Surrogate-model predictions for possibly hypothetical materials:

When the α-Ga2O3(0001)–Ni3Ge interface is calculated with ML-DFT (r2SCAN), the areal energy density of the interface is 1.7 J m⁻².

We ran ML-DFT (r2SCAN) on the BAs(110)–LaSi2 interface and found that its areal energy density of the interface is 0.2 J m⁻².

When the 3C-SiC(110)–V3B2 interface is calculated with ML-DFT (r2SCAN), the areal energy density of the interface is 2.6 J m⁻².

We ran ML-DFT (r2SCAN) on V2H on 3C-SiC(001) and found that its areal energy density of the interface is 1.5 J m⁻².